In place of calculations or measurements, all entries below give a machine-learned model's estimate of what the named method would yield. Some random noise has been added.

For the pair binding energy for neutral defects (positive = bound) for a complex of C at the B position and a H interstitial defect in c-boron nitride, the ML-predicted hybrid DFT (HSE06) value is 1.73 eV.
ML-predicted hybrid DFT (HSE06) predicts the pairing energy (neutral defects, isolated defects minus complex) for germanium substituting for gallium paired with chlorine substituting for phosphorus (Ge_Ga–Cl_P) in zinc-blende GaP (F-43m, no. 216) to be about 0.5 eV.
For a system consisting of a complex of the H-on-Mo substitution and the W adatom at nearest-neighbour separation in ML MoTe₂, the ML-predicted hybrid DFT (HSE06) defect-pair binding energy (all species neutral, positive for attraction) is 3.4 eV.
Density functional theory with ML-predicted hybrid DFT (HSE06) puts the binding energy (positive if they attract) (between neutral defects) for F on As's site next to P on As's site in CuAu-I ordered InGaAs2 (P-4m2, an ordered alloy) at 0.2 eV.
In ML-predicted hybrid DFT (HSE06), the complex binding energy (neutral defects, isolated defects minus complex) associated with a defect pair of an interstitial vanadium atom and an interstitial vanadium atom in sinoite (Si2N2O) is 1.97 eV.
With exchange and correlation described by ML-predicted hybrid DFT (HSE06), the association energy (neutral defects, energy released on pairing) for a carbon dopant on a silicon site complexed with an iron dopant on a zirconium site in tetragonal ZrSiO4 (I41/amd) is 1.3 eV.
In ML-predicted hybrid DFT (HSE06), the binding energy of the complex for neutral defects (positive means attraction) associated with a fluorine–platinum defect pair (F_O–Pt_i) in magnesium oxide is 1.8 eV.
ML-predicted hybrid DFT (HSE06) association energy for neutral defects (> 0 is attractive) for a vacancy of Ga next to interstitial Cl in CuAu-I ordered InGaAs2 (P-4m2, an ordered alloy): 1.7 eV.
The association energy for neutral pair from neutral constituents (energy cost of separating the pair) for a defect pair of a nitrogen-site vacancy and boron-site tin in c-BN, according to ML-predicted hybrid DFT (HSE06), is 5.9 eV.
When the Ru interstitial complexed with a missing As atom in CuAu-type In0.5Ga0.5As (chemically ordered alloy) is treated with ML-predicted hybrid DFT (HSE06), the binding energy (positive if they attract) (between neutral defects) is about 2.3 eV.
Next is a vacancy of Sn next to S on O's site in rutile SnO2 (P42/mnm), where ML-predicted hybrid DFT (HSE06) puts the binding energy (neutral pair from neutral constituents, positive = bound) at about 6.1 eV.
Evaluating the complex binding energy (sum of the two neutral formation energies minus that of the neutral pair) for an extra Ti atom on the monolayer and the P-on-Mo substitution on neighbouring sites in ML MoTe₂ with ML-predicted hybrid DFT (HSE06) gives 3.7 eV.
Q: What is the ML-predicted hybrid DFT (HSE06) pair binding energy for neutral defects (positive if bound) for a Co interstitial adjacent to a Nb interstitial in 4H-SiC (P6_3mc, no. 186)? A: 2.5 eV.
The ML-predicted hybrid DFT (HSE06) value of the binding energy (positive if they attract) (between neutral defects) for the $\mathrm{v_{O}}$–$\mathrm{Ta_{N}}$ complex in Si$_{2}$N$_{2}$O (No. 36) is 0.85 eV.
